Surrogate-model predictions

Cu(110)/KNdS2(0001) interface | estimated r²SCAN+rVV10 (remark: this method failed a lab check: work of separation) | ideal work of separation (W_sep): 0.4 J m⁻²
P-3m1 Pd3P2S8(0001) on P-3m1 CaI2(0001) | estimated r²SCAN+rVV10 | ideal work of separation (W_sep): 0.1 J m⁻²
ScGe2(021)/Cs2HgO2(101) interface | estimated r²SCAN+rVV10 (remark: this method failed a lab check: work of separation) | ideal work of separation (W_sep): 0.4 J m⁻²
TiC(100)/TiO2(100) (P42/mnm) interface | estimated r²SCAN+rVV10 (remark: this method failed a lab check: work of separation) | ideal work of separation (W_sep): 1 J m⁻²
Ti2AlC(0001)/SiS2(100) interface | estimated r²SCAN+rVV10 (remark: this method failed a lab check: work of separation) | ideal work of separation (W_sep): 2.5 J m⁻²
MnIr(110)/Pt2Si(101) interface | estimated r²SCAN+rVV10 | ideal work of separation (W_sep): 3.7 J m⁻²
Ba3P4(010)/SrMg2N2(0001) interface | estimated r²SCAN+rVV10 | ideal work of separation (W_sep): 0.6 J m⁻²
P-62m TaN(11-20) on P-6m2 MoP(10-10) | estimated r²SCAN+rVV10 | ideal work of separation (W_sep): 1.3 J m⁻²
FeB(001)/bcc W(100) interface | estimated r²SCAN+rVV10 | ideal work of separation (W_sep): 4.6 J m⁻²
CaZrO3(010)/ScF3(100) interface | estimated r²SCAN+rVV10 | ideal work of separation (W_sep): 1.3 J m⁻²
Pm-3m NiAl(111) on F-43m AlAs(111)A | estimated r²SCAN+rVV10 (remark: this method failed a lab check: work of separation) | ideal work of separation (W_sep): 2.6 J m⁻²
Ir(100)/CsCl(110) interface | estimated r²SCAN+rVV10 (remark: this method failed a lab check: work of separation) | ideal work of separation (W_sep): 0.6 J m⁻²